Approximate values from a learned model for possibly hypothetical materials (not simulated directly)

[ML-r2SCAN] CaRhIrGa2 [#129]: plasma frequency = 3.9 eV
[ML-r2SCAN] Al4Ni18SbN [#129]: plasma frequency = 2.2 eV